Task: estimate the ML-DFT (r2SCAN) result for Yb2ErNi3Ge6 (Cmcm).
Answer: ε″ (interband, 1.25 eV) 22.1

Task: estimate the ML-DFT (r2SCAN) result for Sm9Sb5O5 (P4/n).
Answer: ε″ (interband, 1.25 eV) 1.99

Q: What does ML-DFT (r2SCAN) give for Zr2Ga6MoW (I4/mmm)?
A: The ε″ (interband, 1.25 eV) is 27.8.

Q: What does ML-DFT (r2SCAN) give for Sc3Rh7Ga2 (P42/m)?
A: The ε″ (interband, 1.25 eV) is 33.6.

Q: What does ML-DFT (r2SCAN) give for ErCo4Al8 (I4/mmm)?
A: The ε″ (interband, 1.25 eV) is 26.8.

Task: estimate the ML-DFT (r2SCAN) result for CaLa3Ag (Cmmm).
Answer: ε″ (interband, 1.25 eV) 33.6

Q: What does ML-DFT (r2SCAN) give for Y5Mn2Te (I4/mcm)?
A: The ε″ (interband, 1.25 eV) is 26.3.

Task: estimate the ML-DFT (r2SCAN) result for Mn2IrGa (Fm-3m).
Answer: ε″ (interband, 1.25 eV) 19.8

Task: estimate the ML-DFT (r2SCAN) result for La7Al14Pd5Pt17 (Pc).
Answer: ε″ (interband, 1.25 eV) 29.5

Task: estimate the ML-DFT (r2SCAN) result for ordered RhGe0.5Sn0.5 (Pmn21).
Answer: ε″ (interband, 1.25 eV) 16.9

Task: estimate the ML-DFT (r2SCAN) result for IrPdGa2 (P4/mmm).
Answer: ε″ (interband, 1.25 eV) 15.8

Task: estimate the ML-DFT (r2SCAN) result for Sr6InZn (P63/mmc).
Answer: ε″ (interband, 1.25 eV) 22.2

Task: estimate the ML-DFT (r2SCAN) result for Ti3Ga (Pmmn).
Answer: ε″ (interband, 1.25 eV) 33.7

Task: estimate the ML-DFT (r2SCAN) result for Zr3Ge (Pm-3m).
Answer: ε″ (interband, 1.25 eV) 35.1

Q: What does ML-DFT (r2SCAN) give for Mg5Zn10Cu12 (R-3m)?
A: The ε″ (interband, 1.25 eV) is 28.2.

Q: What does ML-DFT (r2SCAN) give for NPt2Al4 (R-3m)?
A: The ε″ (interband, 1.25 eV) is 15.7.

Q: What does ML-DFT (r2SCAN) give for Nb5V6Fe3Rh10 (R-3m)?
A: The ε″ (interband, 1.25 eV) is 48.8.

Q: What does ML-DFT (r2SCAN) give for Ba2CaAl2Cu11Pt (P-3m1)?
A: The ε″ (interband, 1.25 eV) is 25.5.

Task: estimate the ML-DFT (r2SCAN) result for Ba3Si3Ni2Au4 (P63/mmc).
Answer: ε″ (interband, 1.25 eV) 17.2

Task: estimate the ML-DFT (r2SCAN) result for GaMg2In (Cmcm).
Answer: ε″ (interband, 1.25 eV) 48.8

Task: estimate the ML-DFT (r2SCAN) result for NiRh2ZnAl2 (P-3m1).
Answer: ε″ (interband, 1.25 eV) 24.4

Task: estimate the ML-DFT (r2SCAN) result for MoRh6Al (P4/mmm).
Answer: ε″ (interband, 1.25 eV) 65

Q: What does ML-DFT (r2SCAN) give for La3Ca2 (R-3m)?
A: The ε″ (interband, 1.25 eV) is 33.3.

Task: estimate the ML-DFT (r2SCAN) result for Mg3MnB4N3 (Cmcm).
Answer: ε″ (interband, 1.25 eV) 8.5

Q: What does ML-r²SCAN+rVV10 give for Pr12Bi2Sb4Te11S (R-3)?
A: The ε″ (interband, 1.25 eV) is 4.40.

Task: estimate the ML-DFT (r2SCAN) result for In3CuTc2Pt6 (P-31m).
Answer: ε″ (interband, 1.25 eV) 37.0

Q: What does ML-DFT (r2SCAN) give for Hf6ZrAl (Amm2)?
A: The ε″ (interband, 1.25 eV) is 37.8.

Q: What does ML-DFT (r2SCAN) give for Sr2Au5Si3 (Ibam)?
A: The ε″ (interband, 1.25 eV) is 28.2.

Q: What does ML-DFT (r2SCAN) give for La3Rh2Si2 (Cmcm)?
A: The ε″ (interband, 1.25 eV) is 26.9.

Task: estimate the ML-DFT (r2SCAN) result for NdOs2 (Fd-3m).
Answer: ε″ (interband, 1.25 eV) 54.9

Q: What does ML-DFT (r2SCAN) give for Ba2Mn3Cr3Cu11Pd5 (P-6m2)?
A: The ε″ (interband, 1.25 eV) is 28.3.

Task: estimate the ML-DFT (r2SCAN) result for Ni2TaGa (P63/mmc).
Answer: ε″ (interband, 1.25 eV) 18.9